Estimated by a model fitted to DFT

HfSiO4, S(i) in the 0 charge state, zircon-type | ML-predicted r2SCAN | energy barrier for diffusion (excluding formation): 0.61 eV
β-Si3N4, 1NN complex of Re at a site normally held by Si with Ca on the Si sublattice | ML-HSE06 | complex binding energy, Ca_Si(-2) + Re_Si(+1) → Ca_Si–Re_Si(-1): 1.49 eV
crystalline InGaZnO4, with Ga and Zn ordered in rows, tungsten at a zinc site beside a fluorine atom occupying an oxygen site | estimated HSE06 | defect-pair binding energy for F_O(+1) + W_Zn(+3) → F_O–W_Zn(+4): -1.05 eV
α-Al2O3, Ge_Al substitutional defect adjacent to substitutional O on the Al site | ML-estimated HSE06 | reaction energy gain for Ge_Al(-1) + O_Al(-4) → Ge_Al–O_Al(-5): 0.57 eV
InP, Cu in interstitial configuration in the +2 charge state, zinc-blende | surrogate r2SCAN | migration barrier: 0.71 eV
rock-salt MgO, Li on Mg's site next to N on O's site | ML-predicted HSE06 (remark: shallow levels aren't counted) | transition level above valence band (+2/0): 1.08 eV
diamond, Be at a site normally held by C immediately neighbouring the Be_C substitutional defect | estimated HSE06 | binding energy of the complex formed via Be_C(0) + Be_C(0) → Be_C–Be_C(0): 4.23 eV
ZnO, interstitial Sc atom with charge +3, wurtzite | ML-HSE06 | diffusion barrier: 1.16 eV
4H-SiC [P63mc], K occupying one C site immediately neighbouring Ni at an interstitial site | ML-estimated HSE06 | binding energy (positive if they attract) (K_C(0) + Ni_i(0) → K_C–Ni_i(0)): 1.75 eV
fluorite-type NiSi2, In_Si–V_Si pair | ML-estimated r2SCAN | diffusion barrier: 1.92 eV
wurtzite BeO, Ga on Be's site next to interstitial K | surrogate HSE06 | complex binding energy for total charge 0: 1.36 eV
cuprite Cu2O, single Na atom replacing Cu next to Sr occupying one Cu site | ML-predicted HSE06 | fixed-charge binding energy (q = -1): 0.12 eV
rutile SnO2 [P42/mnm], first-neighbour pair formed by one Li atom in place of a host Sn atom and Ta occupying one Sn site | estimated HSE06 | binding energy with pair and constituents neutral: 3.07 eV
polar orthorhombic HfO2, As_O substitutional defect directly beside the Lu_Hf substitutional defect | estimated HSE06 (remark: shallow levels aren't counted) | transition level above valence band (0/-2): 2.78 eV
zinc-blende GaAs, Cu(i)^0 | surrogate r2SCAN | diffusion barrier: 0.3 eV
fluorite CaF2, Ga_Ca substitutional defect directly beside the Ca monovacancy | ML-HSE06 | binding energy of the +1 complex: 0.46 eV
wurtzite AlN, substitutional Fe on the Al sublattice paired with a missing N atom | surrogate HSE06 | neutral complex dissociation energy: 2.61 eV
GeO2, Ca_Ge–V_Ge complex, q = -6, rutile | ML-r2SCAN | migration barrier: 2.48 eV
zircon-type ZrSiO4, complex of a single Ga atom replacing O and an interstitial Cr atom at nearest-neighbour separation | ML-estimated HSE06 (remark: shallow levels aren't counted) | ε(+1/0) above the valence band maximum: 3.78 eV
rutile TiO2, F on the O sublattice directly beside Be occupying one Ti site | estimated HSE06 | fixed-charge binding energy for Be_Ti(0) + F_O(+1) → Be_Ti–F_O(+1): 0.37 eV
monoclinic ZrO2 [P21/c], nearest-neighbour pair of one Cr atom in an interstitial position and the Sr-on-Zr substitution | surrogate HSE06 | pair binding energy at total charge -2: 0.36 eV
litharge-type SnO, interstitially diffusing Mg carrying total charge +2 | estimated r2SCAN | migration barrier: 0.66 eV
wurtzite GaN [P63mc], first-neighbour pair formed by substitutional In on the Ga site and Y occupying one Ga site | ML-estimated HSE06 | stabilization energy of the pair in In_Ga(0) + Y_Ga(0) → In_Ga–Y_Ga(0): -0.05 eV
zinc-blende BAs, single Cd atom replacing B next to the Be_B substitutional defect | estimated HSE06 | binding energy with pair and constituents neutral: 0.6 eV